Estimates for ideal, clean interfaces

cubic TbHg(111)/tetragonal Mo<sub>3</sub>B<sub>2</sub>(100) by ML-r²SCAN+rVV10 -> work of separation 3.5 J/m²
P63/mmc Lu(0001) on P63/mmc V2AlC(0001) by ML-r²SCAN+rVV10 -> work of separation 3.7 J/m²
La(111)/Zr-terminated SrZrO<sub>3</sub>(101) (orthorhombic perovskite structure) by ML-r²SCAN+rVV10 (remark: this method failed a lab check: a work of adhesion's change between two substrates) -> work of separation 1.7 J/m²
cubic Ta<sub>3</sub>Al<sub>2</sub>C(110)/tetragonal InGaAs<sub>2</sub>(100) [zincblende (110)] by ML-r²SCAN+rVV10 (remark: this method failed a lab check: work of separation) -> work of separation 2.2 J/m²
cubic LaRh<sub>2</sub>(111)/cubic HfRu(111) by ML-r²SCAN+rVV10 -> work of separation 3.4 J/m²
tetragonal Ti<sub>2</sub>N(110)/hexagonal Si<sub>3</sub>N<sub>4</sub>(11-20) by ML-r²SCAN+rVV10 (remark: this method failed a lab check: work of separation) -> work of separation 2.9 J/m²
P3121 IrGe4(10-11) on Pm-3m CsBr(100) by ML-r²SCAN+rVV10 (remark: this method failed a lab check: work of separation) -> work of separation 0.3 J/m²
Pm-3m TiTc(100) on Pnnm RuSb2(110) by ML-r²SCAN+rVV10 (remark: this method failed a lab check: work of separation) -> work of separation 3.4 J/m²
cubic Cu(110)/hexagonal Pd<sub>2</sub>Ge(10-10) by ML-r²SCAN+rVV10 -> work of separation 3.2 J/m²
tetragonal IrO<sub>2</sub>(100)/hexagonal Na<sub>3</sub>P(10-10) by ML-r²SCAN+rVV10 (remark: this method failed a lab check: work of separation) -> work of separation 2 J/m²
tetragonal Nb<sub>3</sub>B<sub>2</sub>(100)/orthorhombic CaCl<sub>2</sub>(010) by ML-r²SCAN+rVV10 (remark: this method failed a lab check: work of separation) -> work of separation 1.3 J/m²
Bi(0001)/Ta-terminated Ta<sub>2</sub>N(10−11) (ε-Fe2N structure) by ML-r²SCAN+rVV10 (remark: this method has passed no lab check, and failed one on pairs that react) -> work of separation 2.6 J/m²
cubic KNiF<sub>3</sub>(100)/orthorhombic FeP<sub>2</sub>(101) by ML-r²SCAN+rVV10 -> work of separation 0.9 J/m²
tetragonal La<sub>2</sub>BiO<sub>2</sub>(101)/cubic Al(100) by ML-r²SCAN+rVV10 -> work of separation 1.2 J/m²
triclinic HfZrO<sub>4</sub>(101) [baddeleyite (-101)]/cubic SrO(100) by ML-r²SCAN+rVV10 -> work of separation 1 J/m²
tetragonal CuAlS<sub>2</sub>(101)/trigonal CuScS<sub>2</sub>(11-20) by ML-r²SCAN+rVV10 -> work of separation 0.5 J/m²
tetragonal Ni<sub>3</sub>P(110)/rhombohedral Bi<sub>2</sub>Te<sub>2</sub>Se(0001) by ML-r²SCAN+rVV10 (remark: this method failed a lab check: work of separation) -> work of separation 0.8 J/m²
P63/mmc C(0001) on Pnnm CuSe2(001) by ML-r²SCAN+rVV10 -> work of separation 0.3 J/m²
orthorhombic Ta<sub>3</sub>S<sub>2</sub>(010)/tetragonal CuMnAs(001) by ML-r²SCAN+rVV10 -> work of separation 1.2 J/m²
cubic TiTc(100)/orthorhombic TiSi(110) by ML-r²SCAN+rVV10 -> work of separation 4.9 J/m²
tetragonal AlInAs<sub>2</sub>(100) [zincblende (110)]/cubic Bi<sub>2</sub>Sn<sub>2</sub>O<sub>7</sub>(110) by ML-r²SCAN+rVV10 -> work of separation 1 J/m²
P63/mmc La(0001) on P63/mmc Co(0001) by ML-r²SCAN+rVV10 -> work of separation 3.3 J/m²
hexagonal C(0001)/hexagonal ZrTe(10-11) by ML-r²SCAN+rVV10 -> work of separation 0.7 J/m²
Pb(001)/YAlO<sub>3</sub>(001) (orthorhombic perovskite structure) by ML-r²SCAN+rVV10 (remark: this method failed a lab check: a work of adhesion's change between two substrates) -> work of separation 0.5 J/m²
hexagonal Ru(10-10)/cubic SiC<sub>2</sub>N<sub>4</sub>(110) by ML-r²SCAN+rVV10 (remark: this method failed a lab check: work of separation) -> work of separation 0.9 J/m²
hexagonal Cr<sub>2</sub>AlC(0001)/tetragonal AgGaTe<sub>2</sub>(101) by ML-r²SCAN+rVV10 (remark: this method failed a lab check: work of separation) -> work of separation 2.6 J/m²
cubic HoS(100)/cubic TlCl(100) by ML-r²SCAN+rVV10 (remark: this method failed a lab check: work of separation) -> work of separation 0.5 J/m²
I4/mmm Mn2Au(110) on Fm-3m GeTe(111) by ML-r²SCAN+rVV10 (remark: this method failed a lab check: work of separation) -> work of separation 1.3 J/m²
tetragonal V<sub>3</sub>S(110)/tetragonal Ta<sub>4</sub>N<sub>5</sub>(001) by ML-r²SCAN+rVV10 -> work of separation 2.6 J/m²
Cr(110) on SrMoO4(001) (scheelite structure) by ML-r²SCAN+rVV10 (remark: this method failed a lab check: a work of adhesion's change between two substrates) -> work of separation 1.5 J/m²
Pa-3 CuS2(100) on F-43m CdS(100) by ML-r²SCAN+rVV10 (remark: this method failed a lab check: work of separation) -> work of separation 0.5 J/m²
Fd-3m Bi2Ir2O7(111) on Fm-3m InTe(111) by ML-r²SCAN+rVV10 -> work of separation 1.5 J/m²